| Formula | Symmetry | Functional | Refractive index n in the crystallographic c direction at λ = 589 nm |
|---|---|---|---|
| triclinic Co<sub>2</sub>PaReO<sub>8</sub> | P-1, triclinic | ML-r2SCAN+U shifted to the HSE06 gap | 2.57 |